These calculated values have been blurred a little, so none is exact

Crystal & Symmetry & System & Theory & Remark & Result \\
\hline
HfO2 & Pca21 & nearest-neighbor pair of an O vacancy and a vacancy on the O site & approximate HSE06 & - & pair binding energy (v_O(-2) + v_O(-2) → v_O–v_O(-4)) 0.52 eV \\
zinc-blende GaAs & F-43m & As_Ga-Mg_Ga complex & approximate HSE06 & - & complex binding energy with E_F at the valence band's top 0.39 eV \\
bulk 2H-WS2 & - & Nb at a site normally held by W with the Cl-on-S substitution as its nearest neighbour & approximate HSE06 & - & binding energy (positive if they attract) (Fermi level at mid-gap) 0.53 eV \\
alpha-quartz GeO2 & - & 1NN complex of one N atom in place of a host O atom with a single N atom replacing O & approximate HSE06 & - & E_B (neutral) 0.67 eV \\
wurtzite GaN & - & As on N's site next to a vacancy of N & approximate HSE06 & - & complex binding energy for total charge +3 0.61 eV \\
beta-Ga2O3 & C2/m & Al_Ga-C_O pair & approximate HSE06 & Al_Ga–C_O(+4) has rearranged away from the named sites & binding energy (positive if they attract) (Al_Ga(0) + C_O(+4) → Al_Ga–C_O(+4)) 0.14 eV \\
silicon & - & B_Si-Fe_i complex & approximate HSE06 & - & neutral binding energy 1.73 eV \\
wurtzite BeO & - & Li substituting for Be paired with a vacant Be site & approximate HSE06 & Li_Be–v_Be can rearrange into a lower defect & neutral complex dissociation energy 1.15 eV \\
hexagonal La2O3 & - & Zr on La's site next to interstitial O & approximate HSE06 & the host may rearrange around Zr_La–O_i(-3) & binding energy (positive if they attract) (Zr_La(-1) + O_i(-2) → Zr_La–O_i(-3)) 0.36 eV \\
diamond & - & As in place of one C atom next to P substituting for C & approximate HSE06 & As_C–P_C(-1) has rearranged away from the named sites; the host may rearrange around As_C–P_C(-1) & fixed-charge binding energy (q = -1) 2.82 eV \\
cuprite Cu2O & - & nearest-neighbor pair of substitutional nitrogen on the oxygen sublattice and a N_O substitution & approximate HSE06 & - & charge-conserving binding energy for N_O(0) + N_O(+1) → N_O–N_O(+1) 0.02 eV \\
bulk hexagonal BN & - & C on B's site next to Mg on B's site & approximate HSE06 & - & binding energy evaluated at the valence band's top -0.33 eV \\